These calculated values have been blurred a little, so none is exact

According to approximate HSE06, a complex of a Mg atom occupying a Hf site and a Ta_Hf substitution in polar orthorhombic HfO2 (remark: the host may rearrange around Mg_Hf–Ta_Hf(+1)) has an energy of the +1/-1 transition above the valence band top of 1.67 eV.